Estimates from a network trained on simulations for materials that may not exist (not calculations):

When the junction between InGaN (18.75% In) and GaN, (10−10) orientation, at the in-plane lattice constant of Al0.35Ga0.65N is calculated with ML-HSE06 + SOC (remark: this method failed a lab check), the CBM of GaN relative to In0.1875Ga0.8125N is 0.5 eV.
We ran ML-HSE06 + SOC on the junction between InGaP (56.25% In) and Ge, (110) orientation, at the in-plane lattice constant of Ge (remark: this method failed a lab check) and found that its CBM of Ge relative to In0.5625Ga0.4375P is -0.2 eV.